Estimates from a network trained on simulations for real and hypothetical materials (not first-principles results):

amorphous Zn0.66W0.18Ge0.16O1.52 | ML-r2SCAN+rVV10 (remark: a learned potential made the glass) | Young's modulus: 71 GPa
amorphous In62Sb4Te34 | ML-r2SCAN+rVV10 (remark: a learned potential made the glass) | Young's modulus: 33.2 GPa
amorphous Sc0.73Si0.27O1.635 | ML-r2SCAN+rVV10 (remark: a learned potential made the glass) | Young's modulus: 115 GPa
amorphous Al13Ge23S26Sb38 | ML-r2SCAN+rVV10 (remark: a learned potential made the glass) | Young's modulus: 44.2 GPa
amorphous SiAlOxNy (Si:Al = 78:22, O:N = 49:51) | ML-r2SCAN+rVV10 (remark: a learned potential made the glass) | Young's modulus: 173 GPa
amorphous Bi39Pb36Nb16W9 oxide | ML-r2SCAN+rVV10 (remark: a learned potential made the glass) | Young's modulus: 36.0 GPa
amorphous Si78La22 oxynitride with 61% N | ML-r2SCAN+rVV10 (remark: a learned potential made the glass) | Young's modulus: 138 GPa
amorphous B45P49Ti6 | ML-r²SCAN (remark: a learned potential made the glass; the modulus is about 15% above a fully relaxed glass's) | Young's modulus: 124 GPa
amorphous Hf56Si44 oxynitride with 18% N | ML-r2SCAN+rVV10 (remark: a learned potential made the glass) | Young's modulus: 124 GPa
amorphous Y71Al20Sr9 oxide | ML-r2SCAN+rVV10 (remark: a learned potential made the glass) | Young's modulus: 106 GPa
Co9Ni67Ti24 glass | ML-r²SCAN (remark: a learned potential made the glass; the modulus is about 15% above a fully relaxed glass's) | Young's modulus: 131 GPa
amorphous LaYOxNy (La:Y = 85:15, O:N = 29:71) | ML-r2SCAN+rVV10 (remark: a learned potential made the glass) | Young's modulus: 63 GPa
amorphous Si0.63Ti0.23La0.14O1.93 | ML-r2SCAN+rVV10 (remark: a learned potential made the glass) | Young's modulus: 70 GPa
amorphous Zn0.36Sn0.26Ga0.24In0.14O1.45 | ML-r2SCAN+rVV10 (remark: a learned potential made the glass) | Young's modulus: 111 GPa
amorphous Ga25Ge38Se37 | ML-r2SCAN+rVV10 (remark: a learned potential made the glass) | Young's modulus: 56 GPa
amorphous PCaOxNy (P:Ca = 73:27, O:N = 89:11) | ML-r2SCAN+rVV10 (remark: a learned potential made the glass) | Young's modulus: 59 GPa